Estimated by a model fitted to DFT

According to ML-predicted HSE06, Sn on Sc's site next to interstitial Ni in cubic Sc2O3 (remark: shallow levels aren't counted) has a location of ε(+1/-1) above the valence band edge of 4.24 eV.
At the surrogate HSE06 level, a Mg_Al substitution paired with manganese on the aluminum site in theta-Al2O3 (remark: shallow levels aren't counted) shows a +1/0 charge-state transition energy above the VBM of 1.07 eV.
At the ML-HSE06 level, O replacing a N atom beside substitutional Mo on the Al sublattice in wurtzite AlN (remark: shallow levels aren't counted) shows a thermodynamic +3/+2 level above the valence band of 1.1 eV.
According to surrogate HSE06, a nearest-neighbor pair of a H interstitial and Sn replacing a Ti atom in rutile TiO2 (remark: shallow levels aren't counted) has a thermodynamic charge transition level (+1/0) from the valence band of 3.18 eV.
According to ML-predicted HSE06, the P_Hf-Cr_i pair in m-HfO2 (remark: shallow levels aren't counted) has a transition level above valence band (+3/+2) of 2.73 eV.
At the ML-HSE06 level, the 1NN complex of Al on the Si sublattice with a single H interstitial in α-quartz SiO2 (remark: shallow levels aren't counted) shows a transition level above valence band (+1/0) of 0.15 eV.
According to ML-predicted HSE06, a nearest-neighbor pair of Ca in place of one Zr atom and an As_Zr substitution in Hf0.5Zr0.5O2 in hafnia's polar orthorhombic form, with Hf and Zr in alternate (001) planes (remark: shallow levels aren't counted) has a position of the -3/-5 level above the VBM of 5.02 eV.
According to ML-predicted HSE06, a V_O vacancy beside cadmium in place of one gallium atom in β-Ga2O3 (remark: shallow levels aren't counted) has a transition level above valence band (+1/-1) of 3.06 eV.
According to surrogate HSE06, the Li_In-N_i pair in bixbyite In2O3 in Ia-3 (remark: shallow levels aren't counted) has a ε(+1/0) − E_V of 1.6 eV.
At the ML-HSE06 level, Fe on Al's site next to Re on Al's site in zinc-blende AlAs (remark: shallow levels aren't counted) shows a thermodynamic charge transition level (+2/+1) from the valence band of 0.21 eV.
At the estimated HSE06 level, one Ga atom in place of a host Mo atom with substitutional P on the Mo site as its nearest neighbour in 2H-MoS2 (remark: shallow levels aren't counted) shows a (-2/-3) level measured from the valence band maximum of 1 eV.
At the surrogate HSE06 level, the 1NN complex of one Fe atom in place of a host Zr atom with Hf at a site normally held by Zr in monoclinic ZrO2 (remark: shallow levels aren't counted) shows a thermodynamic +1/0 level above the valence band of 0.9 eV.